Output of a DFT surrogate:

Zr2VCo2P4Ru2 (#38) by ML-r²SCAN => C11 338 GPa
Zr7Ta7Ti4B7N (#62) by ML-r²SCAN => C11 326 GPa
Mg2V3Cu4Se11 (#132) by ML-r²SCAN+rVV10 => C11 60 GPa
Cu3Mo2Se9 (#62) by ML-r²SCAN => C11 59 GPa
Ge5Ir3Au (#8) by ML-r²SCAN => C11 252 GPa
Gd2SnO5 (#157) by ML-r²SCAN => C11 234 GPa
MgTiF6 (#225) by ML-r²SCAN => C11 202 GPa
Sr2Ca2IN2Cl (Cmm2) by ML-r²SCAN+rVV10 => C11 105 GPa
SiH4ON2 (P-421m) by ML-r²SCAN+rVV10 => C11 69 GPa
ZrPd2Ir (#71) by ML-r²SCAN => C11 307 GPa
B3EuO6 (#11) by ML-r²SCAN => C11 262 GPa
BaMgGe (#129) by ML-r²SCAN => C11 83 GPa
AcSnIrO6 (P312) by ML-r²SCAN => C11 228 GPa
FeRuS4 (#13) by ML-r²SCAN => C11 341 GPa
YPu2Ga8Pt2 (#44) by ML-r²SCAN => C11 159 GPa
Sc2Ga2Zn (#43) by ML-r²SCAN => C11 166 GPa
La2Ru3CuSi4 (#115) by ML-r²SCAN => C11 227 GPa
Ho2RhAu (#38) by ML-r²SCAN => C11 131 GPa
Al3Pt4Ga (P4/mmm) by ML-r²SCAN => C11 285 GPa
CoAlV4S8 (#216) by ML-r²SCAN => C11 151 GPa
Li4FeMoAs3O13 (#42) by ML-r²SCAN+U => C11 149 GPa
Ti9Nb5V6In10 (#123) by ML-r²SCAN => C11 177 GPa
ScZnAlGe (#47) by ML-r²SCAN => C11 157 GPa
Ra2SrTe3 (#71) by ML-r²SCAN+rVV10 => C11 61 GPa
YMnNiP2 (#119) by ML-r²SCAN => C11 239 GPa
TaCoSi (#62) by ML-r²SCAN => C11 424 GPa
ScCuNi3Pd3 (Ibam) by ML-r²SCAN => C11 244 GPa
Ba4Se (I41/amd) by ML-r²SCAN => C11 26 GPa
HfVGa6 (#123) by ML-r²SCAN => C11 218 GPa
YNiPd5 (#123) by ML-r²SCAN => C11 204 GPa
Tl6Si2O7 (#147) by ML-r²SCAN => C11 40 GPa
K2Ti3S3 (#38) by ML-r²SCAN => C11 95 GPa